| Formula | Symmetry | Theory | Remark | Top optical phonon [cm-1] |
|---|---|---|---|---|
| SrTiGeO5 | C2/c | ML-r2SCAN | without LO-TO splitting | 871 |
| GeRb4Se4 | Pmm2 | ML-r2SCAN+rVV10 | without LO-TO splitting | 269 |
| Co3H2Na2O10V2 | C2/m | ML-r2SCAN+U | without LO-TO splitting | 3368 |
| CeCs2O12W3 | R-3m | ML-r2SCAN | without LO-TO splitting | 936 |